Estimates, from a fitted model

Columns: ML-estimated incompressibility [GPa]; ML-estimated CTE [10⁻⁶/K]
TaSO, 89 8.1
FeS0.94Se0.06, 64 16.9
LiZn2CdF7 (Fd-3m), 82 14.9
Rb3MnCl5, 18.2 30.7
O3Br, 13.4 45.5
rubidium lithium selenide (RbLiSe), 23.8 30.4
Cr2GeN4, 228 6.5
HoSn3HSe4, 35.7 15.8
NaPPt3, 133 13.3
rubidium hafnium oxide (Rb2HfO), 21.8 26.1
Yb0.85Ce0.15 intermetallic, 16.9 23.1
neodymium holmium oxide (NdHoO3), 152 9.1
barium nickel selenide (BaNi2Se3), 44.6 16.2
dysprosium tantalum oxide (Dy2TaO5) (Pbam), 158 8.6
SnCl1.6Br0.4, 25.2 27.2
Ca0.6Mg0.4 intermetallic, 25.5 21.6
NiRb2Sb2P2O10, 40.8 17.1
cesium potassium palladium chloride (Cs2K2PdCl6), 14.6 37.6
Li2MgC2O6, 70 19.4
calcium arsenide (CaAs2), 45.9 15.4
Bi1.57Sb0.43Pt, 119 10.7
potassium thulium tin sulfide (K2Tm2SnS6), 33.6 15.9
SbYO3, 56 10.7
ytterbium europium manganese selenide (Yb4EuMnSe9), 64 12.3
ruthenium praseodymium oxide (RuPrO3) (R-3c), 174 9.7
YbTa2, 109 8.4
Nd2Ge2O7 (neodymium pyrogermanate), 133 8.2
cesium carbide (CsC3), 22.1 22.8
potassium tantalum silver selenide (K4TaAg3Se6), 21.5 26.6
sodium molybdenum nitride (Na2Mo3N), 107 15.3
RbBaF3, 38.0 22.9
RbScSe2O8, 27.4 19.4